1. Ba3Sb2P4 (#14): ML-r²SCAN mean electron mass 0.74 m_e
2. C6H9F6BiO9 (#2): ML-r2SCAN+rVV10 mean electron mass 6.7 m_e
3. Rb3Zn2US6 (#12): ML-r2SCAN+rVV10 mean electron mass 7.3 m_e
4. Na2NiF4 (#141): ML-r²SCAN mean electron mass 7.3 m_e
5. La2TbTiO6 (#26): ML-r2SCAN+U mean electron mass 3.5 m_e
6. Pd2As2Se5 (Pnc2): ML-HSE06 with spin-orbit coupling where it matters, over all directions mean electron mass 0.53 m_e
7. CsY(NH2)4 (#85): ML-r2SCAN+rVV10 mean electron mass 0.45 m_e
8. Mg3TeSe2 (Cmcm): ML-HSE06 with spin-orbit coupling where it matters, over all directions mean electron mass 0.29 m_e
9. Cs2Pt3USe6 (#69): ML-r2SCAN+rVV10 mean electron mass 1.91 m_e
10. K3Rb3Mg2O5 (#8): ML-r²SCAN mean electron mass 0.44 m_e
11. Li5AuO4 (#12): ML-r²SCAN mean electron mass 1.14 m_e
12. Gd4Y6O15 (#15): ML-r²SCAN mean electron mass 0.77 m_e
13. MnSbO2H (#12): ML-r2SCAN+rVV10 mean electron mass 0.64 m_e
14. Cu3SbTe3 (#148): ML-r2SCAN+rVV10 mean electron mass 0.28 m_e
15. ScBr2F2 (#71): ML-r2SCAN+rVV10 mean electron mass 0.77 m_e
16. Pb2Gd2O7 (Fd-3m): ML-r²SCAN mean electron mass 0.36 m_e
17. YRuO4 (#65): ML-r2SCAN+U mean electron mass 1.35 m_e
18. C2H6AlCl3Te (#57): ML-r2SCAN+rVV10 mean electron mass 1.05 m_e
19. Mg2TcAs3 (#2): ML-r²SCAN mean electron mass 0.88 m_e
20. CaZnSi12C2 (#11): ML-r²SCAN mean electron mass 0.34 m_e
21. GaRhF6 (R32): ML-r2SCAN+rVV10 mean electron mass 3.0 m_e
22. MgMnO3 (#1): ML-r2SCAN+U mean electron mass 3.0 m_e
23. CaLaFeGeS6 (#7): ML-r2SCAN+U mean electron mass 11.7 m_e
24. Ag2Ti4O9 (#12): ML-r²SCAN mean electron mass 3.6 m_e
25. C23H40N2O5 (#1): ML-HSE06 with spin-orbit coupling where it matters, over all directions mean electron mass 8.8 m_e
26. CaCoOTe (#186): ML-r2SCAN+U mean electron mass 4.5 m_e
27. NH4BSbO4F (#9): ML-r2SCAN+rVV10 mean electron mass 0.58 m_e
28. K2NiH4 (#139): ML-r²SCAN mean electron mass 0.85 m_e
29. CsH2SeI (#51): ML-r2SCAN+rVV10 mean electron mass 0.42 m_e
30. TlCoCl3 (#61): ML-r2SCAN+U mean electron mass 28 m_e
31. Ca3Sc2Ti3O12 (#230): ML-r²SCAN mean electron mass 2.08 m_e
32. ZnGa2Te4 (#82): ML-HSE06 with spin-orbit coupling where it matters, over all directions mean electron mass 0.33 m_e